Surrogate-model predictions

crystal & functional & remark & work of separation (WoS) [J/m²] \\
\hline
HfB12(111)/HfW2(111) interface & ML-predicted r²SCAN+rVV10 & - & 8.23 \\
Ni3C(10-14)/CaCN2(01-12) interface & ML-predicted r²SCAN+rVV10 & this method failed a lab check: work of separation & 1.29 \\